Machine-learning estimates, not calculations

When the (Be_i + Fe_Hf) complex in HfO2 [Pca2_1] is calculated with ML-predicted HSE06 (remark: shallow levels aren't counted), the (2+/3+) CTL above the VBM is 0.38 eV.
We ran surrogate HSE06 on Sr on Zr's site next to interstitial N in monoclinic ZrO2 [P21/c] (remark: shallow levels aren't counted) and found that its (3-/-) CTL above the VBM is 3.06 eV.
We ran ML-HSE06 on the (Zr_Al + Te_O) complex in alpha-Al2O3 [R-3c] (remark: shallow levels aren't counted) and found that its (3+/4+) CTL above the VBM is 0.33 eV.
We ran ML-HSE06 on the (N_i + Sc_Si) complex in 4H-SiC [P6_3mc] (remark: shallow levels aren't counted) and found that its (0/+) CTL above the VBM is 0.62 eV.
We ran estimated HSE06 on a vacancy of Si next to interstitial Co in diamond cubic Si [Fd-3m] (remark: shallow levels aren't counted) and found that its (-/0) CTL above the VBM is 0.68 eV.
When the (Li_i + H_i) complex in diamond (C) is calculated with ML-HSE06 (remark: shallow levels aren't counted), the (+/2+) CTL above the VBM is 0.16 eV.
When the (N_i + C_Zr) complex in ordered Hf0.5Zr0.5O2 [Pc] (an ordered alloy) is calculated with ML-estimated HSE06 (remark: shallow levels aren't counted), the (3+/5+) CTL above the VBM is 1.01 eV.
When Mg on Si's site next to interstitial O in alpha-quartz SiO2 [P3221] is calculated with ML-HSE06 (remark: shallow levels aren't counted), the (2-/-) CTL above the VBM is 4.4 eV.
We ran ML-estimated HSE06 on Ca on Al's site next to Te on N's site in wurtzite AlN [P63mc] (remark: shallow levels aren't counted) and found that its (-/0) CTL above the VBM is 5.51 eV.
When the (Sn_Ge + As_Ge) complex in rutile GeO2 [P4_2/mnm] is calculated with estimated HSE06 (remark: shallow levels aren't counted), the (-/+) CTL above the VBM is 3.62 eV.
We ran ML-estimated HSE06 on a vanadium interstitial neighboring interstitial gallium in ZnGaInO4 [P2/m] (an ordered alloy) (remark: shallow levels aren't counted) and found that its (5+/6+) CTL above the VBM is 1.12 eV.